Machine-learning estimates, not calculations

estimated HSE06 run on hafnon, HfSiO4, C on Si's site next to Zr on Hf's site finished: neutral-state association energy = 0.13 eV
ML-predicted HSE06 run on zinc-blende CdTe in F-43m, one O atom in place of a host Te atom immediately neighbouring the Cl_Te substitutional defect finished: pair binding energy for a Fermi level at the conduction band's bottom = 0.2 eV